Output of a DFT surrogate for known or invented materials.

According to ML-DFT (r2SCAN), amorphous 57.3SiO2·27.4Y2O3·15.3HfO2 (remark: a learned potential made the glass) has a formation energy per atom (ΔE_f) of -3.35 eV atom⁻¹.
At the ML-r2SCAN+D3 level, a-Ge27As13P7Se53 (remark: a learned potential made the glass) shows a formation energy per atom (ΔE_f) of -0.10 eV atom⁻¹.